orthorhombic CaFeTa4O12 (Cmmm), calculated at 300 K by ML-r²SCAN+U -> isochoric heat capacity 2.62 MJ/(m³ K)
SnAs2O7 (P21), at 300 K by ML-r²SCAN+U -> isochoric heat capacity 2.00 MJ/(m³ K)
orthorhombic Sr6Co(CN2)2N3 (P21212), calculated at 300 K by ML-r2SCAN -> isochoric heat capacity 1.89 MJ/(m³ K)
PrCuO3 (Pnma), at 300 K by ML-r²SCAN+U -> isochoric heat capacity 2.76 MJ/(m³ K)
orthorhombic C7H11LaN10O6 (I212121), calculated at 300 K by ML-r2SCAN -> isochoric heat capacity 1.83 MJ/(m³ K)
rhombohedral AlGeS (R-3m), calculated at 300 K by ML-r²SCAN+rVV10 -> isochoric heat capacity 1.61 MJ/(m³ K)
monoclinic CuCrO4 (P21/c), calculated at 300 K by ML-r2SCAN -> isochoric heat capacity 2.51 MJ/(m³ K)
cubic BaMg3Sn4O12 (Im-3), calculated at 300 K by ML-r2SCAN -> isochoric heat capacity 2.72 MJ/(m³ K)
monoclinic Ba3CoRhO6 (C2/c), calculated at 300 K by ML-r²SCAN+U -> isochoric heat capacity 2.31 MJ/(m³ K)
monoclinic CuMoTeS (Cc), calculated at 300 K by ML-r²SCAN+rVV10 -> isochoric heat capacity 1.90 MJ/(m³ K)
monoclinic Cs5SnP3 (P21/c), calculated at 300 K by ML-r2SCAN -> isochoric heat capacity 1.07 MJ/(m³ K)
rhombohedral Ni2ScTaO6 (R3), calculated at 300 K by ML-r²SCAN+U -> isochoric heat capacity 2.95 MJ/(m³ K)
CsTl3Cu4Se2O12 (C2/m), at 300 K by ML-r2SCAN -> isochoric heat capacity 2.11 MJ/(m³ K)
monoclinic Mg4TbO(BO3)3 (Cm), calculated at 300 K by ML-r2SCAN -> isochoric heat capacity 2.61 MJ/(m³ K)
tetragonal Ba3Mg2O4F2 (I4/mmm), calculated at 300 K by ML-r2SCAN -> isochoric heat capacity 2.26 MJ/(m³ K)
rhombohedral CuV(CO3)2 (R-3), calculated at 300 K by ML-r²SCAN+U -> isochoric heat capacity 2.62 MJ/(m³ K)